# Estimates from a network trained on simulations for known or invented materials

| Crystal | Symmetry | Theory | Remark | Result |
|---|---|---|---|---|
| trigonal SnS2(0001)/rhombohedral KErS2(0001) heterojunction | - | ML-r²SCAN+rVV10 with HSE06 band edges | 4f levels left out | valence offset (film less substrate) -1.78 eV |
| Cs2Ag2RhCl2F9 | I4/mmm | ML-r2SCAN | - | static dielectric constant 7.6 |